Calculated results with some random noise added

alpha-aluminium oxide (space group R$\bar{3}$c), Hf atom occupying an Al lattice site neighboring the O vacancy (Hf$_{\mathrm{Al}}$–V$_{\mathrm{O}}$) by approximate HSE06 -> binding energy (positive if they attract) (Hf_Al(0) + v_O(0) → Hf_Al–v_O(0)) 1.53 eV